Surrogate-model predictions

Compound & Symmetry & System & Method & Remark & Result \\
\hline
GeO2 & P42/mnm & interstitial Pt diffusion, rutile, charge +2 & surrogate r2SCAN & - & energy barrier for diffusion (excluding formation) 1.28 eV \\
wurtzite AlN & P63mc & complex of Mn at a site normally held by Al and one Sc atom in place of a host Al atom at nearest-neighbour separation & ML-HSE06 & shallow levels aren't counted & energy of the +1/0 transition above the valence band top 1.3 eV \\